crystal  space group  functional  remark  ω_max(Γ) [cm⁻¹]
Nb2O4(CO3)  No. 2  ML-DFT-r2SCAN  without LO-TO splitting  1502
disodium dichromate (Na2Cr2O7)  No. 147  ML-r2SCAN+D4  without LO-TO splitting  1031
CuCoF5  No. 1  ML-r2SCAN+U  without LO-TO splitting  607
SrMn(CO3)F2  No. 176  ML-r2SCAN+U  without LO-TO splitting  1515
Sr3Mn2HfO9  No. 65  ML-r2SCAN+U  without LO-TO splitting  830
V3(PO4)2·8H2O  C2/m  ML-r2SCAN+U+rVV10  without LO-TO splitting  3626
Hf2Se3S3  Pm  ML-r2SCAN+rVV10  without LO-TO splitting  496
Sr5Ge3F22  No. 18  ML-DFT-r2SCAN  without LO-TO splitting  659
Cs2CuO2  I4/mmm  ML-DFT-r2SCAN  without LO-TO splitting  667
manganese tetrafluoride (MnF4)  No. 14  ML-r2SCAN+U+rVV10  without LO-TO splitting  782
Ba3YScS6  R-3c  ML-r2SCAN+rVV10  without LO-TO splitting  335
Ni2Ge5O15  P2/c  ML-r2SCAN+U  without LO-TO splitting  921
barium aluminum niobate (Ba2AlNbO6)  No. 225  ML-DFT-r2SCAN  without LO-TO splitting  766
Rb3AuGa4  No. 59  ML-DFT-r2SCAN  without LO-TO splitting  231
BeZn3SiN2O3  No. 2  ML-DFT-r2SCAN  without LO-TO splitting  982
In2Ba2O2SeS  No. 9  ML-DFT-r2SCAN  without LO-TO splitting  523
Sr2FeSi2O7  No. 18  ML-r2SCAN+U  without LO-TO splitting  1026
molybdic oxide (MoO3)  No. 40  ML-DFT-r2SCAN  without LO-TO splitting  1009
PtP  P63/mmc  ML-DFT-r2SCAN  without LO-TO splitting  374
AsPCl5F5  No. 19  ML-r2SCAN+rVV10  without LO-TO splitting  947
HfZr2Pd4Bi4  No. 121  ML-DFT-r2SCAN  without LO-TO splitting  194
Bi2W2O9  No. 2  ML-r2SCANh  without LO-TO splitting  985
BaCoP2O7  No. 2  ML-r2SCAN+U  without LO-TO splitting  1197
tetramanganese nitride (Mn4N)  No. 221  ML-DFT-r2SCAN  without LO-TO splitting  613